# Predictions of a model fitted to DFT for known or invented materials (not first-principles results)

ML-r²SCAN run on a-ZrO2–crystalline NiRh interface, with 7 O/nm² at the interface (remark: a learned potential made the glass) finished: unrelaxed work of separation = 1.92 J/m²
ML-r²SCAN run on a-ZrO2–crystalline SrSc interface (remark: a learned potential made the glass) finished: unrelaxed work of separation = 4.03 J/m²
ML-r²SCAN run on a-Al2O3–TaY interface (remark: a learned potential made the glass) finished: unrelaxed work of separation = 3.49 J/m²
ML-r²SCAN run on a-HfSiO4–Mo3Ti interface (remark: a learned potential made the glass) finished: unrelaxed work of separation = 2.07 J/m²
ML-r²SCAN run on a-HfSiO4–crystalline NbHfC2 interface (remark: a learned potential made the glass) finished: unrelaxed work of separation = 1.23 J/m²
ML-r²SCAN run on a-SiO2–CrTa interface (remark: a learned potential made the glass) finished: unrelaxed work of separation = 2.23 J/m²
ML-r²SCAN run on PbY on amorphous ZrO2 (remark: a learned potential made the glass) finished: unrelaxed work of separation = 2.76 J/m²
ML-r²SCAN run on a-SiO2–crystalline WYC2 interface (remark: a learned potential made the glass) finished: unrelaxed work of separation = 1.93 J/m²
ML-r²SCAN run on a-HfO2–largely disordered Tl interface (remark: a learned potential made the glass) finished: unrelaxed work of separation = 0.32 J/m²
ML-r²SCAN run on Lu3Ga on amorphous ZrO2 (remark: a learned potential made the glass) finished: unrelaxed work of separation = 4.58 J/m²
ML-r²SCAN run on a-ZrO2–crystalline Ti interface, with 2 O/nm² at the interface (remark: a learned potential made the glass) finished: unrelaxed work of separation = 4.97 J/m²
ML-r²SCAN run on a-HfO2–ZnNi interface (remark: a learned potential made the glass) finished: unrelaxed work of separation = 1.26 J/m²
ML-r²SCAN run on a-HfO2–crystalline AgIr interface (remark: a learned potential made the glass) finished: unrelaxed work of separation = 1.09 J/m²
ML-r²SCAN run on a-ZrO2–crystalline Au3Ni interface (remark: a learned potential made the glass) finished: unrelaxed work of separation = 0.80 J/m²
ML-r²SCAN run on a-ZrO2–crystalline AlZrN2 interface, with 7 O/nm² at the interface (remark: a learned potential made the glass) finished: unrelaxed work of separation = 5.12 J/m²
ML-r²SCAN run on a-ZrO2–AuNb interface (remark: a learned potential made the glass) finished: unrelaxed work of separation = 1.60 J/m²